Estimates, from a fitted model

Each compound, then its ML-estimated thermal conductivity [W/(m K)]
Ba0.4Sr0.6O1.968 is 1.5
LaSbTe2O is 1.2
BiCuZn is 34
Na2Se0.3S0.7 is 4.3
ZnCo6P4 is 6.5
H4PtC2Cl1.9F0.1 is 1.9
AlTe is 7.9
Tl3VO4 is 1.0
PrGe4Bi12 is 5.2
Zr0.75Y0.25As is 7.1
K0.85Cs0.15Br is 1.9
CGa3 is 18
RbLuMoW2O11 is 1.9
FeP3 is 18
Na3Ho2PSe7 is 0.80
Cs2AsI5 is 0.32